Predictions of a model fitted to DFT for possibly hypothetical materials.

ML-r2SCAN+rVV10 and HSE06 gives PbNb2O6 (R3m) a static k value of 74.

an ML model of the study of adsorption in HSE06 (starting from r2SCAN's structures) predicts that a (201) slab of tetragonal chromium zinc boride (Cr2ZnB2) (P4/mbm) has a H2O adsorption energy (HSE06) of -0.7 eV.

ML-RPBE gives the (-211) surface of Cu13Sn2 (P-1) a surface energy σ of 0.8 J/m².

ML-r2SCAN+rVV10 with HSE06 band edges predicts that the trigonal CaMg2Bi2(0001)/tetragonal Sr4As2O(001) heterojunction has a valence band lineup (CaMg2Bi2 measured from Sr4As2O) of 1.4 eV.

ML-r2SCAN+rVV10 predicts that P63/mmc Hf(0001) on P-4m2 Si3Ge(110) [diamond structure (100)] (remark: this method failed a lab check) has an ideal work of separation (W_sep) of 3.5 J/m².

ML-r2SCAN+rVV10 predicts that cubic calcium zinc telluride (CaZn4Te5) (P213) has a shear modulus of 17 GPa.

ML-PBEsol+U predicts that orthorhombic RbF·H2O (Pnma) has an electronic dielectric constant of 2.1.

ML-r²SCAN predicts that CdAl2O4 (Fd-3m) (at 300 K) has an isotopically pure lattice thermal conductivity of 13 W/(m·K).

ML-r²SCAN gives Ta and Ti on each other's sites in Ti3TaC4 (Cmmm) (charge: 0) a formation energy of a close antisite pair of 0.0 eV.

ML-r2SCAN+rVV10 predicts that monoclinic Cs4HBrCl2 (P2/m) has a m_e* of 0.7 m0.

an ML model of an optimally tuned hybrid with spin-orbit coupling gives BaCa2MoO6 (R-3) a predicted band gap of 4.5 eV.

ML-r2SCAN+rVV10 with HSE06 band edges predicts that R-3m Cs2O(0001) on Fm-3m CaF2(111) has a valence band lineup (Cs2O measured from CaF2) of 7.0 eV.

ML-r²SCAN gives tetragonal strontium actinium neptunium nitride (SrAcNpN4) (I4mm) a shear modulus of 57 GPa.

ML-r²SCAN predicts that a neutral Br vacancy in MgGa2Br8 (C2/m) (Br-rich) has an E_form of 2.2 eV.

ML-r2SCAN+rVV10 gives monoclinic cobalt rhodium selenide (Co3RhSe8) (C2/m) a shear modulus of 24 GPa.

ML-PBEsol predicts that monoclinic CaCuZn11 intermetallic (C2/m) has an electrical resistivity at 300 K of 11 uOhm cm.